These calculated values have been blurred a little, so none is exact

zinc-blende AlAs, Feᵢ migration, 1+ charge state, unpaired electrons: 3
functional: approximate HSE06
energy barrier for three-dimensional migration: 0.66 eV

corundum Al₂O₃, Mgᵢ migration, 2+ charge state
functional: approximate HSE06
energy barrier for three-dimensional migration: 2.18 eV

bulk 2H-WSe₂, Mgᵢ migration, 2+ charge state
functional: approximate r²SCAN
E_mig within the (0 0 1) plane: 1.3 eV

anatase TiO₂, Agᵢ migration, 1+ charge state
functional: approximate r²SCAN
energy barrier for three-dimensional migration: 0.76 eV

Pt in Fm-3m, H migration by the interstitial mechanism, fcc
functional: approximate r²SCAN
energy barrier for three-dimensional migration: 0.43 eV